Rough figures, taken from calculations and perturbed at random

formula; symmetry; system; functional; remark; result
2H-MoS2; P63/mmc; vacancy–H complex (v_Mo–H_i); approximate HSE06; -; complex binding energy ((v_Mo–H_i) (q = -2) from v_Mo (q = -2) + H_i (q = 0), positive if bound) 1.97 eV
4H-SiC; -; B–Ga complex (B_C–Ga_Si); approximate HSE06; -; complex binding energy ((B_C–Ga_Si) (q = -2) from B_C (q = -1) + Ga_Si (q = -1), positive if bound) -0.87 eV
Si; -; As–In complex (As_Si–In_Si); approximate HSE06; -; complex binding energy ((As_Si–In_Si) (q = 0) from As_Si (q = +1) + In_Si (q = -1), positive if bound) 0.9 eV
GaN; -; Fe–Ga complex (Fe_Ga–Ga_i); approximate HSE06; Fe_Ga–Ga_i(+1) has rearranged away from the named sites; complex binding energy ((Fe_Ga–Ga_i) (q = +1) from Fe_Ga (q = 0) + Ga_i (q = +1), positive if bound) 3.27 eV